# Estimates from a network trained on simulations

When a trigonal SnS₂(0001)/cubic AlAs(100) heterostructure, coincidence cell 2 is calculated with ML-r2SCAN+rVV10 with HSE06 band edges, the ΔE_v (SnS₂ relative to AlAs) is -1.26 eV.
We ran ML-r2SCAN+rVV10 on Sr2ZrPI (P3m1) and found that its K_0 is 33.0 GPa.